SrCaZn₆FeIr [I-4m2]
functional: ML-r2SCAN
elastic constant C13: 52 GPa

TaTiCo₂Se₁₄ [P6₃/m]
functional: ML-r2SCAN
elastic constant C13: 17 GPa

TbIn₄Ga₁₀Hg [R3m]
functional: ML-r2SCAN
elastic constant C13: 47 GPa

HfCu₆Ge [P4/mmm]
functional: ML-r2SCAN
elastic constant C13: 129 GPa

Ir₄Al₃Ge [R3]
functional: ML-r2SCAN
elastic constant C13: 171 GPa

Gd₂Zn₂O₅ [C2/m]
functional: ML-r2SCAN
elastic constant C13: 90 GPa

CaCrTeO₆ [P-31c]
functional: ML-r2SCAN+U
elastic constant C13: 59 GPa

Tb₅Al₂Ni₃ [Pmm2]
functional: ML-r2SCAN
elastic constant C13: 57 GPa

Cu₃Fe₂ [R-3m]
functional: ML-r2SCAN
elastic constant C13: 81 GPa

WIrP [Pnma]
functional: ML-r2SCAN
elastic constant C13: 202 GPa

In₃GaTi₂O₁₀ [P2₁]
functional: ML-r2SCAN+U
elastic constant C13: 135 GPa

MgAl₄S₇ [P4₂/m]
functional: ML-r2SCAN
elastic constant C13: 12 GPa

ScMg₆In [P4/mmm]
functional: ML-r2SCAN
elastic constant C13: 37 GPa

In2Ta3Cl9 [C2/m]
functional: ML-r2SCAN+rVV10
elastic constant C13: 8 GPa

AgTm(SeO4)2 [P-1]
functional: ML-r2SCAN
elastic constant C13: 47 GPa

SrCa₃Mg₄Cu₈Ge₈ [P-3m1]
functional: ML-r2SCAN
elastic constant C13: 38 GPa

Tb₃TeSe₂ [Immm]
functional: ML-r2SCAN
elastic constant C13: 62 GPa

Nb₄InAl₂As [P-6m2]
functional: ML-r2SCAN
elastic constant C13: 98 GPa

Ca2BeZn3O6 [Cc]
functional: ML-r2SCAN+U
elastic constant C13: 83 GPa

Y₂ZrS₅ [Pnma]
functional: ML-r2SCAN
elastic constant C13: 60 GPa

Ti₃NbC₄ [Cmmm]
functional: ML-r2SCAN
elastic constant C13: 148 GPa

Sr₄ZnIn₃ [P4/mmm]
functional: ML-r2SCAN
elastic constant C13: 23 GPa

CaZr₄P₅ [Pmn2₁]
functional: ML-r2SCAN+rVV10
elastic constant C13: 70 GPa

Sr₂FeAg₃Ga₄ [P-4m2]
functional: ML-r2SCAN
elastic constant C13: 57 GPa